Machine-learning estimates, not calculations

| Compound | Theory | Remark | W_sep [J/m²] |
|---|---|---|---|
| NbIr3(111) on an Ir(111) substrate | ML-predicted r2SCAN+rVV10 | - | 6.1 |
| AlTaO4(010) on an AgI(100) substrate | ML-predicted r2SCAN+rVV10 | - | 0.5 |
| NbAs2(001) on a HfC(100) substrate | ML-predicted r2SCAN+rVV10 | - | 2.4 |
| YbIn(110) on a MoP(10-11) substrate | ML-predicted r2SCAN+rVV10 | - | 2.8 |
| Pt(100) on a FeSn(0001) substrate | ML-predicted r2SCAN+rVV10 | - | 4.7 |
| CoPt(001) on a tetragonal YSi2(001) substrate | ML-predicted r2SCAN+rVV10 | - | 4.1 |
| Fm-3m Al(100) on Pnma Nb2C(011) | ML-predicted r2SCAN+rVV10 | - | 3.1 |
| Ba5Nb4O15(0001) on a cubic GeTe(100) substrate | ML-predicted r2SCAN+rVV10 | - | 0.4 |
| PdAs2(111) on a Cr2O3(0001) substrate | ML-predicted r2SCAN+rVV10 | this method failed a lab check: work of separation | 1.4 |
| Pt(100) on a Ge2Sb2Te5(0001) substrate | ML-predicted r2SCAN+rVV10 | this method failed a lab check: work of separation | 1.9 |
| SrPd2(111) on a LaSF(001) substrate | ML-predicted r2SCAN+rVV10 | this method failed a lab check: work of separation | 1.3 |
| Ta(100) on a Hf(10-10) substrate | ML-predicted r2SCAN+rVV10 | - | 4.3 |